Surrogate-model predictions for possibly hypothetical materials (not simulated directly).

formula, space group, functional, result
LaBMoO6, Pna21, ML-r²SCAN, cohesive energy 6.46 eV/atom
CaAs2O6, C2/m, ML-r²SCAN, electronic polarisability 10.7 Å³ per formula unit